Rough figures, taken from calculations and perturbed at random.

For Ti vacancy in tetragonal SrTiO3 (I4/mcm) (remark: sensitive to the host's soft mode; the perfect host can distort, which the reference lacks; the host may rearrange around v_Ti(0); v_Ti can rearrange into a lower defect), approximate r2SCAN gives the E(4-/0) - E_VBM as 0.75 eV.
The approximate HSE06 result for the E(1-/0) - E_VBM of the V_Al–O_N center in w-AlN is 1.91 eV.
In the approximate r2SCAN description of the Y_Zr–Ti_Zr center in baddeleyite (ZrO2), the E(2-/1-) - E_VBM is 3.93 eV.
With the approximate HSE06 functional, the E(3-/2-) - E_VBM for Cu on Ga's site next to Zn on Ga's site in zinc-blende GaAs (F-43m) works out to 1.07 eV.
Density functional theory with approximate PBE0 puts the E(1+/2+) - E_VBM for La on Hf's site in HfZrO4 (Pc, an ordered alloy) (remark: the host may rearrange around La_Hf(+1); the host may rearrange around La_Hf(+2)) at about 0.33 eV.
If you need the E(2-/1-) - E_VBM for the Hf_Si–C_O center in α-quartz SiO2 (No. 154) (remark: C_O–Hf_Si(-1) has rearranged away from the named sites; C_O–Hf_Si(-2) has rearranged away from the named sites), approximate PBE0 gives 4.87 eV.
As for the S_O–N_O center in wurtzite ZnO (No. 186) (remark: N_O–S_O can rearrange into a lower defect), the E(1-/0) - E_VBM with approximate r2SCAN comes out at 0.3 eV.
We report the approximate PBE0 E(2-/0) - E_VBM for the Zr_Si–Mg_Si center in α-quartz SiO2 (No. 154) (remark: Mg_Si–Zr_Si(0) has rearranged away from the named sites; the host may rearrange around Mg_Si–Zr_Si(0)) as 3.9 eV.
For the E(0/1+) - E_VBM for Mg on Al's site next to Y on Al's site in alpha-Al2O3 (R-3c), the approximate r2SCAN value is about -0.2 eV.
The table lists the approximate r2SCAN E(1-/0) - E_VBM for Be on Al's site in wurtzite AlN (P63mc) as about 1.00 eV.
The approximate PBE0 prediction for the E(3-/1-) - E_VBM of the C_Si–C_N center in β-Si3N4 is about 5.78 eV.
